Properties predicted by machine learning for real and hypothetical materials (not simulated directly):

Q: What does ML-r2SCAN give for ScPdBi (P6$_{3}$/mmc)?
A: The average volume per atom is 21 A^3/atom.